Neural-network predictions for materials that may not exist (not simulated directly)

crystal  space group  system  functional  remark  result
NaTa(AsO₄)₂  C2/m  -  ML-r²SCAN  -  hole mass 3.7 m_e
SrCoSi  P4/nmm  Co and Si on each other's sites, charge: 0  ML-r²SCAN+rVV10  -  energy to exchange two nearby atoms 3.37 eV
2L-SnF₄  -  -  ML-r²SCAN+rVV10  this method failed a lab check  work of separation 0.472 J/m²
Cd4MgTe5  R3m  -  ML-r²SCAN  -  formation energy -0.65 eV/atom
amorphous Fe79B10W11  -  -  ML-r²SCAN  a learned potential made the glass  formation energy 0.17 eV/atom
Nb₆RhSn  Pm3̄  -  ML-r²SCAN  -  formation energy -0.22 eV/atom
Ca₂CoAlO₅  P1  -  ML-PBEsol+U  without LO-TO splitting  highest zone-center phonon 783 cm-1
niobium oxynitride(111̄)  P2₁/c  -  ML-r²SCAN+rVV10  -  ionization potential 6.60 eV
V₂ZnSi₃(112)  C2  -  ML-r²SCAN+rVV10  -  surface energy 2.12 J/m2
Sc₅GeTe₄(130)  I4/m  -  ML-r²SCAN  -  work function 3.35 eV
Ra2N2S  C2/c  -  ML-DD-r²SCANH with spin-orbit coupling  -  predicted band gap 1.62 eV
CsPb₂₆Se₂₆I  R3m  -  ML-HSEsol  -  predicted band gap 0.87 eV